Rough figures, taken from calculations and perturbed at random

CdTe (F-43m), vacancy-mediated Mg diffusion, zinc-blende, on Cd's site, paired with a vacancy of Cd, charge -2; approximate r2SCAN; diffusion barrier (in all three dimensions): 0.84 eV